# Surrogate-model predictions for real and hypothetical materials (not first-principles results)

Bi3 Br2 O4 Rb1 (Amm2) by ML-r2SCAN -> electron effective mass m* 0.50 m_0
Br4 Cl2 In1 K2 Li1 (P-3m1) by ML-r2SCAN -> electron effective mass m* 0.56 m_0
H15PbC14NO6 (P-1) by ML-r2SCAN+rVV10 -> electron effective mass m* 6.0 m_0
AgMg2InTe4 (I-42m) by ML-r2SCAN+rVV10 -> electron effective mass m* 0.178 m_0
As2 Mg1 Ni1 P2 S12 (C2/c) by ML-r2SCAN -> electron effective mass m* 3.7 m_0
Rb2SnAsBr (P21/m) by ML-r2SCAN+rVV10 -> electron effective mass m* 0.34 m_0
Al1 F7 Li3 N1 Zr1 (P4/nmm) by ML-r2SCAN -> electron effective mass m* 3.2 m_0
Rb3Ba2F7 (I4/mmm) by ML-r2SCAN -> electron effective mass m* 0.57 m_0